Properties predicted by machine learning for materials that may not exist (not first-principles results)

Compound  Functional  Remark  Result
Ba0.5Pb0.5HfO3/Sr0.5Ca0.5Hf0.75Sn0.25O3 on SrHf0.25Ti0.75O3(001)  an ML model of a dielectric-dependent hybrid+SOC  this method failed a lab check  ΔEv (Ba0.5Pb0.5HfO3 relative to Sr0.5Ca0.5Hf0.75Sn0.25O3) 1.12 eV
La0.5Y0.5ScO3/BaSn0.25Ti0.75O3 on K0.5Na0.5TaO3(001)  an ML model of a dielectric-dependent hybrid+SOC  this method failed a lab check  ΔEv (La0.5Y0.5ScO3 relative to BaSn0.25Ti0.75O3) 0.04 eV
CaSnO3/Ba0.5Sr0.5Hf0.25Sn0.75O3 on La0.5Bi0.5ScO3(001)  an ML model of a dielectric-dependent hybrid+SOC  this method failed a lab check  ΔEv (CaSnO3 relative to Ba0.5Sr0.5Hf0.25Sn0.75O3) -0.08 eV
β-(In0.25Ga0.75)2O3/β-(In0.125Ga0.875)2O3 on β-InGaO3(010)  an ML model of a dielectric-dependent hybrid+SOC  this method failed a lab check  ΔEv (β-In0.5Ga1.5O3 relative to β-In0.25Ga1.75O3) 0.01 eV
β-Al0.25In0.25Ga1.5O3/β-Al0.75Sc0.5Ga0.75O3 on β-Ga2O3(010)  an ML model of a dielectric-dependent hybrid+SOC  this method failed a lab check  ΔEv (β-Al0.25In0.25Ga1.5O3 relative to β-Al0.75Sc0.5Ga0.75O3) -0.01 eV
BiScO3/PbSnO3 on CaZr0.5Hf0.5O3(001)  an ML model of a dielectric-dependent hybrid+SOC  this method failed a lab check  ΔEv (BiScO3 relative to PbSnO3) 0.22 eV
β-In0.25Ga1.75O3/β-Al1.5Ga0.5O3 on β-AlIn0.25Ga0.75O3(−201)  an ML model of a dielectric-dependent hybrid+SOC  this method failed a lab check  ΔEv (β-In0.25Ga1.75O3 relative to β-Al1.5Ga0.5O3) 0.53 eV
LaSc0.5In0.5O3/La0.5Bi0.5In0.5Y0.5O3 on Ba0.5Pb0.5ZrO3(001)  an ML model of a dielectric-dependent hybrid+SOC  this method failed a lab check  ΔEv (LaSc0.5In0.5O3 relative to La0.5Bi0.5In0.5Y0.5O3) -0.60 eV